# Learned estimates of DFT results (not calculations)

[ML-r²SCAN] YPd12Bi3 (P4/mmm): plasma frequency = 3.0 eV
[ML-r²SCAN] Y5ScAl6 (Immm): plasma frequency = 3.3 eV
[ML-r²SCAN] ErFe3Co2 (P6/mmm): plasma frequency = 4.3 eV
[ML-r²SCAN] TiPd8Ge2 (C2/m): plasma frequency = 3.3 eV
[ML-r²SCAN] MgNbB4 (Pmma): plasma frequency = 4.1 eV
[ML-r²SCAN] Ba2GaSn3 (Cm): plasma frequency = 2.8 eV
[ML-r²SCAN] VMn2Rh (F-43m): plasma frequency = 2.9 eV
[ML-r²SCAN] ordered SrCu2Si1.5Sn0.25Ge0.25 (P-4m2): plasma frequency = 5.2 eV
[ML-r²SCAN] Mo12PtMg3 (Pmmm): plasma frequency = 3.4 eV
[ML-r²SCAN] Sc2MgSe3 (I4/mmm): plasma frequency = 3.7 eV
[ML-r²SCAN] Hf12PtSn3 (Pmmm): plasma frequency = 2.5 eV
[ML-r²SCAN] MgZrPdIn (P4mm): plasma frequency = 4.4 eV